{"formula": "junction between AlP₁₋ₓSbₓ (x = 0.25) and Hg₀.₅Zn₀.₅S₀.₇₅Se₀.₂₅ on Si₀.₈₇₅Sn₀.₁₂₅(001)", "xc": "ML-HSE06 + SOC", "remark": "this method failed a lab check", "Ec(Hg₀.₅Zn₀.₅S₀.₇₅Se₀.₂₅) - Ec(AlP₀.₇₅Sb₀.₂₅) [eV]": -0.78}